Estimated by a model fitted to DFT

O on Al's site next to interstitial vanadium (V, which isn't a vacancy) in α-Al2O3 (R-3c) was studied in ML-predicted HSE06 (remark: shallow levels aren't counted), where its (+2/+1) charge transition level above the VBM equals 2.81 eV. Within ML-estimated HSE06, Sn$_{Hf}$–La$_{Hf}$ in HfO$_{2}$ (hafnium oxide) (Pca2$_{1}$) (remark: shallow levels aren't counted) is found to have a (0/-1) charge transition level above the VBM of 0.84 eV. Within ML-HSE06, Li$_{i}$–O$_{C}$ in 3C-SiC (F$\bar{4}$3m) (remark: shallow levels aren't counted) is found to have a (+3/+2) charge transition level above the VBM of 1.05 eV. Within ML-estimated HSE06, Ga on Mo's site next to a vacancy of Mo in 2H-MoS2 (P63/mmc) (remark: shallow levels aren't counted) is found to have a (-2/-3) charge transition level above the VBM of 0.87 eV. Within ML-estimated HSE06, interstitial F next to interstitial Si in diamond cubic Si (Fd-3m) (remark: shallow levels aren't counted) is found to have a (+1/-1) charge transition level above the VBM of 0.96 eV.